Estimated by a model fitted to DFT

hafnon, HfSiO4, molybdenum in place of one hafnium atom next to substitutional yttrium on the hafnium sublattice
functional: estimated HSE06
remark: shallow levels aren't counted
-2/-3 level, VBM-referenced: 6.66 eV

hexagonal BN, Si at a N site beside Cu at a B site
functional: estimated HSE06
remark: shallow levels aren't counted
-1/-2 level, VBM-referenced: 4.71 eV

CuAu-I ordered InGaAs2 [P-4m2], boron replacing a gallium atom next to germanium replacing an indium atom, an ordered alloy
functional: ML-predicted HSE06
pair binding energy (B_Ga(0) + Ge_In(+1) → B_Ga–Ge_In(+1)): -0.11 eV

alpha-Al2O3 [R-3c], Be_Al-Ni_i complex
functional: surrogate HSE06
energy gain upon Be_Al(0) + Ni_i(+2) → Be_Al–Ni_i(+2): 1.91 eV

quartz-type GeO2, Y on the Ge sublattice as a nearest neighbour of the Se-on-O substitution
functional: ML-HSE06
remark: shallow levels aren't counted
energy of the +2/+1 transition above the valence band top: 1.35 eV

LiTaO3 [R3c], interstitially diffusing Sn in the 0 charge state, rhombohedral
functional: ML-r2SCAN
rate-limiting migration barrier: 0.92 eV

AlN [P63mc], mobile interstitial Ge [+2], wurtzite
functional: ML-estimated r2SCAN
migration barrier: 1.09 eV

3C-SiC, B in place of one C atom next to S on the Si site
functional: estimated HSE06
charge-neutral pair binding energy: 3.13 eV

zinc-blende GaAs, Li at an interstitial site and the Li_i defect on neighbouring sites
functional: ML-estimated HSE06
remark: shallow levels aren't counted
distance of the +2/0 level below the conduction band: 0.09 eV

anatase (TiO2), La on the Ti site paired with Lu substituting for Ti
functional: ML-estimated HSE06
remark: shallow levels aren't counted
+1/0 thermodynamic level (from VBM): 0.84 eV

zircon (ZrSiO4), substitutional strontium on the zirconium sublattice next to a beryllium atom at an interstitial site
functional: ML-HSE06
binding energy of the pair in charge state 0: 1.98 eV

2H-MoS2, C on S's site next to interstitial K
functional: ML-estimated HSE06
binding energy (positive if they attract) (between neutral defects): 1.54 eV

HfO2 [Pca21], migration of interstitial cobalt, polar orthorhombic, charge -1
functional: ML-estimated r2SCAN
migration barrier: 1.02 eV

monoclinic ZrO2, extra O atom between lattice sites paired with the K_Zr substitutional defect at nearest-neighbour distance
functional: ML-estimated HSE06
remark: shallow levels aren't counted
-1/-3 ionization level above the VBM: 2.08 eV

orthorhombic Si2N2O, Te on the N sublattice immediately neighbouring a single N atom replacing O
functional: ML-HSE06
binding energy in the neutral charge state: 4.06 eV

Ga2O3, P_i^-1, β-phase
functional: estimated HSE06
migration barrier: 1.04 eV